According to an ML model of the study of a defect (r²SCAN, against HSE06's band edges), a F vacancy in trigonal GaZr2Sr2F13 [P3m1] (remark: further charges may be stable) has a ΔE_f of the defect at midgap under optimal growth conditions for its formation of 1.5 eV. At the ML-r²SCAN+rVV10 with HSE06 band edges level, N at an interstitial site in orthorhombic NaKTe [Pnma] (growth conditions giving the lowest defect formation energy) (remark: further charges may be stable) shows a midgap formation energy of 3.2 eV. At the ML-r²SCAN+rVV10 with HSE06 band edges level, Mn on Sn's site in BaAg2SnSeS3 [P1] (in the growth that favours it most) (remark: further charges may be stable) shows a midgap formation energy of 0.1 eV. According to an ML model of the study of a defect (r²SCAN, against HSE06's band edges), H at an interstitial site in hexagonal Ca3SiO [P63/mmc] (remark: further charges may be stable) has a ΔE_f of the defect at midgap under optimal growth conditions for its formation of 0.8 eV. According to ML-r²SCAN with HSE06 band edges, H at an interstitial site in triclinic MoO3 (molybdenum trioxide) [P-1] (growth conditions giving the lowest defect formation energy) (remark: further charges may be stable) has a midgap formation energy of -0.7 eV. According to ML-r²SCAN with HSE06 band edges, a Rb vacancy in monoclinic Pb2Cd2K3Rb [Pm] (growth conditions giving the lowest defect formation energy) (remark: further charges may be stable) has a midgap formation energy of 0.5 eV. According to ML-r²SCAN with HSE06 band edges, Ge on the P site in monoclinic IrP2 (iridium diphosphide) [P21/c] (growth conditions giving the lowest defect formation energy) (remark: further charges may be stable) has a midgap formation energy of 0.4 eV. At the ML-r²SCAN+rVV10 with HSE06 band edges level, a Sb vacancy in rhombohedral LiNaSb2Se4 [R-3m] (growth conditions giving the lowest defect formation energy) (remark: further charges may be stable) shows a midgap formation energy of -0.2 eV.